Al₁₂Ge₃Ta₂V₃ (P6₃/mmc, no. 194); ML-r2SCAN (remark: without LO-TO splitting); top optical phonon 426 cm-1
Co₂MnSi(111) [Fm3̄m] on top of aluminum fluoride (011̄2) [R3̄c]; ML-r2SCAN+rVV10 with HSE06 band edges (remark: this method failed a lab check); electron barrier 2.36 eV